ML-DFT-r2SCAN gives the (101̄3) surface of LiMgIn₂Ga₂ (space group P3̄m1) a surface energy of 0.49 J/m2.
ML-r²SCAN with hybrid band edges gives amorphous Mg₀.₇Nb₀.₃O₁.₄₅ on a 4H-SiC substrate (remark: a learned potential made the glass; this method failed a lab check) a CBO (Mg₀.₇Nb₀.₃O₁.₄₅ relative to 4H-SiC) of 0.00 eV.
ML-DFT-HSE06 gives Th on S's site in ThTeS (space group P4/nmm) (remark: further charges may be stable) a trap level E_t − E_v (0/+) of 0.67 eV.
ML-RPBE predicts that the (011̄5) surface of Nb₃Al₁₂Co₂Pb₂ (space group R3̄) has an E_ads(C) from RPBE of 2.10 eV.
ML-r²SCAN+rVV10 gives amorphous Si₀.₆₄Al₀.₁₉Zr₀.₁₇O₀.₂₅₈N₁.₀₉₈ (remark: a learned potential made the glass) a formation energy of -1.56 eV per atom.
ML-r²SCAN+rVV10 predicts that Rb₂HfSi₃O₉ (space group P4₁22) has a valence-band hole effective mass of 4.6 mₑ.
ML-DFT-HSE06 gives C₁₅H₁₇ClCuBr₂O₂ (space group P1̄) an estimated band gap of 2.96 eV.
ML-DFT-r2SCAN predicts that Ca6AlN5 (space group P63/mcm) has an estimated band gap of 1.02 eV.
ML-DFT-r2SCAN gives an YIn₃/β-Ga₂O₃(001) Schottky junction an energy per unit interface area of -1.80 J/m2.
ML-r²SCAN+rVV10 predicts that Ba₂Sr₂SiGeO₈ (space group Pc) (remark: without LO-TO splitting) has a highest-frequency Γ mode without LO–TO splitting of 923 cm⁻¹.
ML-r²SCAN+U predicts that LaV₃O₆ (space group C2/m) has an estimated band gap of 1.08 eV.
ML-r²SCAN+rVV10 predicts that the (001) surface of RbSH (space group P2₁/m) has an ionization energy of 4.64 eV.
ML-DFT-r2SCAN gives Ba₂AlTe₃O₁₂ (space group R3̄m) a bulk modulus B of 119 GPa.
ML-r²SCAN+rVV10 predicts that La14Be5CuW7O48 (space group Aea2) has an estimated band gap of 1.28 eV.
ML-DFT-PBEsol predicts that the (0001) surface of Sb₃Te₂Se (space group P3̄m1) has a work function φ of 4.37 eV.
ML-r²SCAN+U predicts that Ca₈Fe₂Ni₃Mo₅O₂₆ (space group P1̄) (T = 300 K) has a lattice thermal conductivity κ_pure of isotopically pure material of 3.8 W m-1 K-1.